Surrogate-model predictions

estimated r2SCAN meta-GGA run on garnet YAG, interstitial vanadium diffusion, charge state +5 finished: migration barrier = 1.48 eV
estimated HSE06 hybrid DFT run on rutile germanium dioxide, Ga–Fe defect pair (GaGe–FeGe) finished: binding energy (positive if they attract) (Fermi level at the conduction band's bottom) = -0.44 eV
estimated HSE06 hybrid DFT run on magnesium oxide (MgO), N–Cd defect pair (NO–CdMg) finished: binding energy (positive if they attract) (Cd_Mg(+1) + N_O(+1) → Cd_Mg–N_O(+2)) = 0 eV
ML-HSE06 hybrid DFT run on low quartz (silica), Ga–As defect pair (GaSi–AsO) (remark: shallow levels aren't counted) finished: transition level above valence band (0/-1) = 4.19 eV
ML-HSE06 hybrid DFT run on rhombohedral LaAlO3 [R-3c], Sn on Al's site next to Ti on Al's site finished: binding energy (positive if they attract) (between neutral defects) = 0.16 eV
ML-predicted HSE06 hybrid DFT run on monoclinic HfO2 [P21/c], Mg on Hf's site next to interstitial Mn finished: binding energy (positive if they attract) (between neutral defects) = 5.5 eV
ML-r2SCAN meta-GGA run on InP [F-43m], vanadium migration by the interstitial mechanism, zinc-blende, charge +2 finished: migration barrier = 1.34 eV
estimated HSE06 hybrid DFT run on zinc-blende CdTe [F-43m], Br on Te's site next to In on Cd's site (remark: shallow levels aren't counted) finished: transition level above valence band (+2/0) = 1.34 eV
ML-predicted HSE06 hybrid DFT run on rutile SnO2 [P42/mnm], Lu on Sn's site next to interstitial Be finished: binding energy (positive if they attract) (between neutral defects) = 3.47 eV
ML-HSE06 hybrid DFT run on theta-alumina, Na–Hf defect pair (NaAl–HfAl) finished: binding energy (positive if they attract) (Hf_Al(+1) + Na_Al(-1) → Hf_Al–Na_Al(0)) = 0.8 eV
surrogate HSE06 hybrid DFT run on zinc-blende Si₀.₅Ge₀.₅, Ni–Bi defect pair (NiSi–BiGe), alloy in an ordered configuration finished: binding energy (positive if they attract) (Bi_Ge(+1) + Ni_Si(0) → Bi_Ge–Ni_Si(+1)) = 0.3 eV
ML-HSE06 hybrid DFT run on 4H-silicon carbide, vacancy–P defect pair (VC–PC) finished: binding energy (positive if they attract) (P_C(+1) + v_C(0) → P_C–v_C(+1)) = 0.73 eV
surrogate HSE06 hybrid DFT run on CuAu-I ordered InGaAs2 [P-4m2], Li on In's site next to a vacancy of Ga, an ordered alloy finished: binding energy (positive if they attract) (Li_In(0) + v_Ga(-1) + h⁺ → Li_In–v_Ga(0)) = 0.92 eV
surrogate HSE06 hybrid DFT run on HfSiO4 [I41/amd], Ni on Hf's site next to Sc on Si's site finished: binding energy (positive if they attract) (Fermi level at the valence band's top) = 0.79 eV
ML-HSE06 hybrid DFT run on disilicon dinitride oxide (Si₂N₂O) [Cmc2₁, #36], Ca–B defect pair (CaSi–BSi) finished: binding energy (positive if they attract) (B_Si(0) + Ca_Si(+1) → B_Si–Ca_Si(+1)) = 1.65 eV
estimated HSE06 hybrid DFT run on diamond-cubic Ge [Fd-3m], interstitial K next to interstitial O finished: binding energy (positive if they attract) (K_i(+1) + O_i(0) → K_i–O_i(+1)) = 0.39 eV
ML-estimated r2SCAN meta-GGA run on zinc oxide (ZnO), interstitial Fe (Feᵢ) diffusion, charge state +1 finished: migration barrier = 0.49 eV
ML-predicted HSE06 hybrid DFT run on orthorhombic yttrium fluoride, interstitial Au (Auᵢ) diffusion, charge state -1 finished: migration barrier = 0.9 eV
surrogate r2SCAN meta-GGA run on SrTiO3 [I4/mcm], F migration by the interstitial mechanism, tetragonal, charge +1 finished: migration barrier = 1.68 eV
surrogate HSE06 hybrid DFT run on bixbyite scandium oxide, vacancy-mediated F diffusion on the O sublattice, charge state +1 finished: migration barrier = 2.35 eV
surrogate r2SCAN meta-GGA run on titanium nitride (TiN), vacancy-mediated Si diffusion on the N sublattice finished: migration barrier = 4.03 eV
ML-HSE06 hybrid DFT run on cubic boron arsenide, Cu–vacancy defect pair (Cuᵢ–V_B) finished: binding energy (positive if they attract) (between neutral defects) = 2.92 eV
ML-estimated HSE06 hybrid DFT run on ordered Hf₀.₅Zr₀.₅O₂ [Pc, #7], Cr–Cu defect pair (Crᵢ–Cu_Hf), alloy in an ordered configuration (remark: shallow levels aren't counted) finished: transition level above valence band (-1/-2) = 3.54 eV
ML-HSE06 hybrid DFT run on zircon-type ZrSiO₄, interstitial Ga (Gaᵢ) diffusion, charge state -1 finished: migration barrier = 0.52 eV